# A fitted model's guesses for possibly hypothetical materials (not simulated directly)

ML-DFT-r2SCAN run on K2O in Fm-3m, at 300 K finished: phonon thermal conductivity of the isotopically pure crystal = 4.4 W m⁻¹ K⁻¹